Estimated by a model fitted to DFT

surrogate r2SCAN+rVV10 run on film of Re(10-10) on tetragonal PbTiO3(100) (remark: this method failed a lab check: work of separation) finished: separation work = 1.95 J m⁻²
surrogate r2SCAN+rVV10 run on film of WC(10-10) on Co2FeAl(100) finished: separation work = 5.95 J m⁻²
surrogate r2SCAN+rVV10 run on film of ZnSnAs2(110) on Sb2Se3(100) finished: separation work = 0.37 J m⁻²
surrogate r2SCAN+rVV10 run on I4/mcm TiSb2(101) on P42/mnm TiO2(110) (remark: this method failed a lab check: work of separation) finished: separation work = 0.92 J m⁻²
surrogate r2SCAN+rVV10 run on film of ZrB2(10-11) on BeAl2O4(010) (remark: this method failed a lab check: work of separation) finished: separation work = 1.58 J m⁻²
surrogate r2SCAN+rVV10 run on film of Ti3O(0001) on SrO(100) (remark: this method failed a lab check: work of separation) finished: separation work = 1.3 J m⁻²
surrogate r2SCAN+rVV10 run on film of V3Sn(100) on ZnAl2Se4(100) (remark: this method failed a lab check: work of separation) finished: separation work = 1.64 J m⁻²
surrogate r2SCAN+rVV10 run on film of TaB2(10-11) on MgPd(111) finished: separation work = 2.68 J m⁻²